Estimates for ideal, clean interfaces

Crystal & Functional & Remark & Work of separation [J/m²] \\
\hline
F-43m CuCl(110) on I-42d AgGaTe2(110) & surrogate r2SCAN+rVV10 & - & 0.21 \\
Fe (110)/CaF₂ (111) interface & surrogate r2SCAN+rVV10 & this method failed a lab check: a work of adhesion's change between two substrates & 0.65 \\
KTbS₂ (101̄4)/BaMg₂As₂ (0001) stack & surrogate r2SCAN+rVV10 & - & 0.83 \\
ZrGe (010)/Mg₃Sb₂ (101̄1) stack & surrogate r2SCAN+rVV10 & this method failed a lab check: work of separation & 1.5 \\
Ni₃Sn₄ (201̄)/bcc W (110) stack & surrogate r2SCAN+rVV10 & - & 3.51 \\
ThRh₃ (111)/TbAs (100) stack & surrogate r2SCAN+rVV10 & - & 2.5 \\
WSi₂ (001)/KBrO₃ (112̄0) stack & surrogate r2SCAN+rVV10 & this method failed a lab check: work of separation & 3.17 \\
Pm-3n V3Sb(100) on Pm-3m BaMoO3(100) & surrogate r2SCAN+rVV10 & - & 3.18 \\